Pm-3m NiAl(110) on R-3m NaInSe2(10-14) by ML-r2SCAN+rVV10 -> interface dipole potential 0.97 eV
I4/mmm Gd2BiO2(001) on P42/mmc PtS(101) by ML-r2SCAN+rVV10 -> interface dipole potential -1.27 eV
I4/m Zr5Te4(110) on P-4m2 InGaAs2(100) [zincblende (110)] by ML-r2SCAN+rVV10 -> interface dipole potential -0.92 eV
P63/mmc Tb(0001) on P63/mmc YCuO2(10-10) by ML-r2SCAN+rVV10 -> interface dipole potential 0.33 eV
I-42m Cu2CdSnS4(001) on C2/c GdNbO4(010) by ML-r2SCAN+rVV10 -> interface dipole potential 0.34 eV
P63/mcm Mn5Ge3(0001) on Immm Rb2PtS2(011) by ML-r2SCAN+rVV10 -> interface dipole potential 2.08 eV
Pm-3n Nb3Pt(110) on Pnma CaSnO3(001), lattice match 2 by ML-r2SCAN+rVV10 -> interface dipole potential 0.43 eV
P63/mcm Zr5Al3C(0001) on Pm-3m SrTiO3(100), fit 3 by ML-r2SCAN+rVV10 -> interface dipole potential -0.31 eV
Pm-3m LiTl(110) on I-42d BeGeAs2(110) by ML-r2SCAN+rVV10 -> interface dipole potential -1.25 eV
Fm-3m Al(100) on Ibam Sr2MgBi2(010) by ML-r2SCAN+rVV10 -> interface dipole potential 1.41 eV
P63/mmc YSF(0001) on R-3c Al2O3(01-12), fit 2 by ML-r2SCAN+rVV10 -> interface dipole potential 0.85 eV
Fm-3m PaAs(100) on I-42d CuGaS2(101) by ML-r2SCAN+rVV10 -> interface dipole potential -1.39 eV
Fm-3m Mg2Ge(111) on R-3 CrGeTe3(0001) by ML-r2SCAN+rVV10 -> interface dipole potential -1.46 eV
P2/c Lu2WO6(100) on F-43m BN(110) by ML-r2SCAN+rVV10 -> interface dipole potential -2.28 eV
P42/nmc ZrO2(001) on Pnma La2TiO5(100), lattice match 3 by ML-r2SCAN+rVV10 -> interface dipole potential 1.58 eV
R-3c AlF3(10-14) on P-3m1 SnS2(0001) by ML-r2SCAN+rVV10 -> interface dipole potential 0.17 eV
F-43m AlSb(110) on Ia-3 Sc2O3(100), lattice match 2 by ML-r2SCAN+rVV10 -> interface dipole potential 1.53 eV
Fm-3m KCl(100) on Cm AlGa3N4(010) [wurtzite (11-20)] by ML-r2SCAN+rVV10 -> interface dipole potential -1.83 eV
Pnma TiSi(001) on Pm-3m TlBr(110) by ML-r2SCAN+rVV10 -> interface dipole potential -0.05 eV
Pm-3m CsCl(110) on Fm-3m CaO(100) by ML-r2SCAN+rVV10 -> interface dipole potential -0.35 eV
R-3m BaNiF6(10-10) on I4/mcm KN3(001) by ML-r2SCAN+rVV10 -> interface dipole potential 1.17 eV
Fd-3m NdMg2(110) on F-43m InAs(110) by ML-r2SCAN+rVV10 -> interface dipole potential -1.13 eV
P63/mmc Ti2AlN(0001) on I41/amd In2S3(001) by ML-r2SCAN+rVV10 -> interface dipole potential -0.03 eV
P3121 BeF2(10-11) on P3221 SiO2(01-11) by ML-r2SCAN+rVV10 -> interface dipole potential -0.39 eV